{"compound": "CuMg₃Mn₈", "space_group": "Pmm2", "method": "ML-r²SCAN", "longitudinal sound speed [km/s]": 4.89}
{"compound": "Cs5Rb5S4F2", "space_group": "P-3", "method": "ML-r2SCAN+rVV10 shifted to the HSE06 gap", "estimated onset above band gap [eV]": 0.190}
{"compound": "Dy₂O₁₄Ru₂Se₂Zn", "space_group": "P-1", "method": "ML-r²SCAN", "hole Frohlich coupling": 5.8}
{"compound": "AuCu₂Ge₄", "space_group": "R-3m", "method": "ML-r²SCAN", "volume [Å³/atom]": 17.2}
{"compound": "CuF₅Ni", "space_group": "C2/c", "method": "ML-r2SCAN+U shifted to the HSE06 gap", "onset of direct absorption at 1 per μm [eV]": 2.29}
{"compound": "BaBi₃LaMnSe₅", "space_group": "Fdd2", "system": "at 300 K", "method": "ML-r2SCAN+rVV10", "heat capacity weighted anharmonic linewidth percent of frequency": 4.99}
{"compound": "Cu₄PdSe₄", "space_group": "P4/nmm", "method": "ML-r²SCAN", "resistivity times mean free path [×10⁻¹⁶ Ω m²]": 18.8}
{"compound": "Co₃Mn₃O₁₆Ti₂", "space_group": "Cm", "method": "ML-r2SCAN+U", "electron density of states mass [m_e]": 9.9}
{"compound": "AgSSbTe", "space_group": "R-3", "method": "ML-r²SCAN", "total infrared intensity [km/mol]": 1488}
{"compound": "GdKSe₃Zn", "space_group": "Cmcm", "system": "at 300 K", "method": "ML-r2SCAN+rVV10", "frequency below which heat is carried (90%) [cm-1]": 111}
{"compound": "Ti₃Pt₅/CdSe(000-1) metal-semiconductor junction", "method": "ML-r2SCAN with HSE06 band edges", "remark": "this method failed a lab check", "hole barrier [eV]": 1.25}
{"compound": "MgZnGeSe4", "space_group": "P4122", "method": "ML-r²SCAN", "largest harvesting figure [GPa]": 0.04}